Rough figures, taken from calculations and perturbed at random

## HfO2 [Pca21], interstitial O atom directly beside a single O interstitial
approximate HSE06 results
remark: O_i–O_i(-4) may not be converged
transition level above valence band (-2/-4): 2.71 eV